# Output of a DFT surrogate

ML-HSE06 with spin–orbit coupling run on In₀.₁₂₅Al₀.₁₈₇₅Ga₀.₆₈₇₅As₀.₅₆₂₅P₀.₄₃₇₅/Si₀.₇₅Ge₀.₂₅ heterojunction on a (001) InP substrate (remark: this method failed a lab check) finished: VBO (first layer relative to the second layer) = -0.2 eV
ML-HSE06 with spin–orbit coupling run on ZnSe/Al₀.₅₆₂₅Ga₀.₄₃₇₅As₀.₈₇₅Sb₀.₁₂₅ heterojunction on a (001) InP substrate (remark: this method failed a lab check) finished: VBO (first layer relative to the second layer) = -0.8 eV
ML-HSE06 with spin–orbit coupling run on Al₀.₇₅Ga₀.₂₅As₀.₄₃₇₅P₀.₅₆₂₅/AlP heterojunction on a (001) InP substrate (remark: this method failed a lab check) finished: VBO (first layer relative to the second layer) = 0.3 eV
ML-HSE06 with spin–orbit coupling run on Al₀.₅₆₂₅Ga₀.₄₃₇₅P/AlAs₀.₈₁₂₅P₀.₁₈₇₅ heterojunction on a (001) AlSb substrate (remark: this method failed a lab check) finished: VBO (first layer relative to the second layer) = 0.1 eV
ML-HSE06 with spin–orbit coupling run on Al₀.₄₃₇₅Ga₀.₅₆₂₅As/In₀.₂₅Ga₀.₇₅As₀.₆₈₇₅P₀.₃₁₂₅ heterojunction on a (001) In₀.₃₇₅Al₀.₆₂₅As substrate (remark: this method failed a lab check) finished: VBO (first layer relative to the second layer) = -0.1 eV
ML-HSE06 with spin–orbit coupling run on CdS0.3125Se0.6875/InAs on Al0.875Ga0.125Sb(110) (remark: this method failed a lab check) finished: VBO (first layer relative to the second layer) = -0.9 eV
ML-HSE06 with spin–orbit coupling run on GaP/In₀.₉₃₇₅Ga₀.₀₆₂₅As₀.₁₂₅P₀.₈₇₅ heterojunction on a (001) In₀.₁₂₅Al₀.₈₇₅As substrate (remark: this method failed a lab check) finished: VBO (first layer relative to the second layer) = 0.0 eV
ML-HSE06 with spin–orbit coupling run on Si0.6875Ge0.3125/Si0.1875Ge0.8125 on Si(001) (remark: this method failed a lab check) finished: VBO (first layer relative to the second layer) = -0.5 eV